Values estimated by a neural network for real and hypothetical materials (not calculations)

Sr3Si3NpN8 (R-3m, #166) / ML-r²SCAN shifted to the HSE06 gap / α_direct at λ = 589 nm 0 per μm
CaSb4Te7 (P-3m1, #164) / ML-r²SCAN+rVV10 shifted to the HSE06 gap / α_direct at λ = 589 nm 79 per μm
Nd4Y3TmO12 (Pbam, #55) / ML-r²SCAN shifted to the HSE06 gap / α_direct at λ = 589 nm 0 per μm
C4H9K2SnClO9 (C2/m) / ML-r²SCAN+U+rVV10 shifted to the HSE06 gap / α_direct at λ = 589 nm 0 per μm
C14H38N4CoO10 (P-1, #2) / ML-r²SCAN+rVV10 shifted to the HSE06 gap / α_direct at λ = 589 nm 0 per μm
Tl3MgCd2F9 (P-3m1) / ML-r²SCAN shifted to the HSE06 gap / α_direct at λ = 589 nm 0 per μm
RbPd(N2HS2)(CN)2 (P2_1/c, #14) / ML-r²SCAN+rVV10 shifted to the HSE06 gap / α_direct at λ = 589 nm 0 per μm
KFeTlBr4 (P2_1/m, #11) / ML-r²SCAN+rVV10 shifted to the HSE06 gap / α_direct at λ = 589 nm 0 per μm
Sr3Th3UN8 (R-3m, #166) / ML-r²SCAN shifted to the HSE06 gap / α_direct at λ = 589 nm 0 per μm
Rb4RuO5 (C2, #5) / ML-r²SCAN shifted to the HSE06 gap / α_direct at λ = 589 nm 0 per μm
CuTaN2 (R-3m, #166) / ML-r²SCAN shifted to the HSE06 gap / α_direct at λ = 589 nm 13 per μm
ZrBe25C9N6 (Cmc2_1, #36) / ML-r²SCAN+rVV10 shifted to the HSE06 gap / α_direct at λ = 589 nm 0 per μm
Cs2PbCrCl6 (I4/m) / ML-r²SCAN+U+rVV10 shifted to the HSE06 gap / α_direct at λ = 589 nm 0 per μm
Bi2S(PS4) (C2/c, #15) / ML-r²SCAN shifted to the HSE06 gap / α_direct at λ = 589 nm 1 per μm
CoW(PO4)2F2 (P-1) / ML-r²SCAN+U shifted to the HSE06 gap / α_direct at λ = 589 nm 0 per μm
C18H24KBr12O10V2 (P-1, #2) / ML-r²SCAN+rVV10 shifted to the HSE06 gap / α_direct at λ = 589 nm 0 per μm
InVGeF6 (P3m1) / ML-r²SCAN+rVV10 shifted to the HSE06 gap / α_direct at λ = 589 nm 0 per μm
K3ScMo3O12 (Pca2_1, #29) / ML-r²SCAN shifted to the HSE06 gap / α_direct at λ = 589 nm 0 per μm
C8H20I4N2Pb (P21/c) / ML-r²SCAN+rVV10 shifted to the HSE06 gap / α_direct at λ = 589 nm 0 per μm
AcSbS4 (I4_1/amd, #141) / ML-r²SCAN+rVV10 shifted to the HSE06 gap / α_direct at λ = 589 nm 0 per μm
Cu2AgVF6 (Fm-3m, #225) / ML-r²SCAN+U shifted to the HSE06 gap / α_direct at λ = 589 nm 0 per μm
Na2ZrGe2O7 (P-1, #2) / ML-r²SCAN shifted to the HSE06 gap / α_direct at λ = 589 nm 0 per μm
K2BePH (P2_1/m, #11) / ML-r²SCAN+rVV10 shifted to the HSE06 gap / α_direct at λ = 589 nm 0 per μm
K2AgI3 (Pnma, #62) / ML-r²SCAN+rVV10 shifted to the HSE06 gap / α_direct at λ = 589 nm 0 per μm
Tc2O2H3 (C2/c, #15) / ML-r²SCAN shifted to the HSE06 gap / α_direct at λ = 589 nm 12 per μm
C7H11ClCuN2Se (P2_1/c, #14) / ML-r²SCAN+rVV10 shifted to the HSE06 gap / α_direct at λ = 589 nm 0 per μm
Mn3O2(BO3) (P-3, #147) / ML-r²SCAN shifted to the HSE06 gap / α_direct at λ = 589 nm 11 per μm
Rb12Gd4SbAs7O32 (I4mm, #107) / ML-r²SCAN shifted to the HSE06 gap / α_direct at λ = 589 nm 0 per μm
CrTiTaO6 (P-31c, #163) / ML-r²SCAN+U shifted to the HSE06 gap / α_direct at λ = 589 nm 0 per μm
CN (P6_3/mmc, #194) / ML-r²SCAN+rVV10 shifted to the HSE06 gap / α_direct at λ = 589 nm 0 per μm
Ba3BiRu2O9 (P6_3/mmc, #194) / ML-r²SCAN shifted to the HSE06 gap / α_direct at λ = 589 nm 11 per μm
SrAl2As2O7 (R32) / ML-r²SCAN shifted to the HSE06 gap / α_direct at λ = 589 nm 0 per μm